# ML estimates

According to ML-r2SCAN+rVV10, monoclinic BiIn₅ (Cc, #9) has a C11 of 58 GPa.
According to ML-r²SCAN, tetragonal AuBe₁₂ (I4/mmm, #139) has a C11 of 275 GPa.
At the ML-r²SCAN level, MnRu3Si4 (P21) shows a C11 of 363 GPa.
At the ML-r²SCAN level, monoclinic ScMn₃VP₅Pt (Pm, #6) shows a C11 of 181 GPa.
At the ML-r²SCAN level, trigonal Y₂CoV₃Si₂ (P3m1, #156) shows a C11 of 183 GPa.
At the ML-r²SCAN level, trigonal Hf₂O (P3̄m1, #164) shows a C11 of 342 GPa.
At the ML-r²SCAN level, orthorhombic Ca₂SiGe (Pbca, #61) shows a C11 of 101 GPa.
According to ML-r²SCAN, orthorhombic dicobalt germanide (Co₂Ge) (Pnnm, #58) has a C11 of 280 GPa.
At the ML-r²SCAN level, rhombohedral Sr₉Hf₃Ta₃C₁₄O₂₁ (R3m, #160) shows a C11 of 249 GPa.
At the ML-r2SCAN+rVV10 level, monoclinic HgZn₂Te₃ (Cc, #9) shows a C11 of 80 GPa.
According to ML-r2SCAN+rVV10, triclinic C₄H₅ON₂I (P1̄, #2) has a C11 of 19 GPa.
According to ML-r²SCAN, orthorhombic Sr₂ZnHfS₅ (Cmc2₁, #36) has a C11 of 126 GPa.